These notes report only estimates from a machine-learned model of what the named methods would give, not calculations or measurements. Some random noise has been added.

The ML-estimated HSE06 pair binding energy for neutral defects (positive if bound) for Sn on Si's site next to Y on Si's site in zinc-blende SiGe (F-43m, an ordered alloy) is about 0.3 eV.
The ML-estimated HSE06 number for the complex binding energy (neutral pair from neutral constituents, positive = bound) of a complex of a substitutional silicon impurity at the zirconium site and an interstitial vanadium atom in baddeleyite (zirconia) is 2.1 eV.
Going by ML-estimated HSE06, the pair binding energy for neutral defects (energy released on pairing) for the vacancy–chromium complex (V$_{\mathrm{Sn}}$–Cr$_{\mathrm{Sn}}$) in tetragonal stannous oxide should be about 0.8 eV.
We report the ML-estimated HSE06 binding energy of the complex (neutral pair from neutral constituents, positive = bound) for a Sr-for-Ge substitution neighboring a vanadium-for-Si substitution in zinc-blende Si0.5Ge0.5 (alloy in an ordered configuration) as about 3.0 eV.
When an interstitial B atom at the boundary between Si(001) and a film of Sr (remark: an idealized interface) is treated with ML-estimated r2SCAN, the segregation energy (energy change on moving the dopant from inside the semiconductor to its most stable interface site) is -2.3 eV.
Based on ML-estimated HSE06, the binding energy E_b for neutral pair from neutral constituents (positive if bound) for a nearest-neighbor Se_O–S_O pair in monoclinic ZrO2 (P21/c, monoclinic) is estimated at 0.12 eV.
[ML-estimated r2SCAN] The segregation energy (negative when the best interface site is more stable than a site inside the semiconductor) for one Mn atom in an interstitial position at the junction of a-HfO2 and Si3Ge(001) (remark: an idealized interface; a learned potential made the glass) is 0.15 eV.
For reference, the ML-estimated HSE06 neutral-interstitial binding energy for the dopant-decorated vacancy As3V in diamond cubic silicon (Fd-3m) after capturing Na at an interstitial site is 2.6 eV.
Applied to the complex formed by a Pd interstitial defect and Na incorporated on the Si sublattice (Pdᵢ–Na_Si) in beta-Si₃N₄, ML-estimated HSE06 gives the pairing energy (neutral defects, positive means attraction) as 5.1 eV.
According to ML-estimated HSE06, the binding energy (positive if they attract) (between neutral defects) for Hf on Ga's site next to Mo on Ga's site in zinc-blende GaAs (F-43m) equals 0.4 eV.
The complex binding energy for neutral defects (positive means attraction) for Ge on Si's site next to Mo on Si's site in diamond cubic Si (Fd-3m), according to ML-estimated HSE06, is 0.0 eV.
Question: For Cd on Ga's site next to Sb on P's site in zinc-blende GaP (F-43m), what is the pairing energy for neutral pair from neutral constituents (positive if bound) in ML-estimated HSE06? Answer: 0.3 eV.
The dopant segregation energy (positive if the dopant prefers the semiconductor interior to every interface site) for the Sc_i defect at the junction of NiSi (MnP type) and Ge(001) (remark: an idealized interface), according to ML-estimated r2SCAN, is about -2.1 eV.
In the case of the Au_i-Co_i associate in GaP, the binding energy (positive if they attract) (between neutral defects) from ML-estimated HSE06 is about 1.4 eV.
With exchange and correlation described by ML-estimated HSE06, the total complex binding energy (summed formation energies of the neutral constituents minus that of the neutral cluster) for a dopant-vacancy complex of composition C2InV in Si-I is 2.78 eV.
System: the Cl_i defect at the interface of Zr (hcp) on Ge(001) (remark: an idealized interface); functional: ML-estimated r2SCAN; segregation energy per atom (most stable interface position minus a position inside the semiconductor): -2.66 eV.
For an interstitial Ta atom at the buried interface of Be (hcp)-covered Ge(111) (remark: an idealized interface), we find the ML-estimated r2SCAN segregation energy per atom (most stable interface position minus a position inside the semiconductor) to be about -1.7 eV.
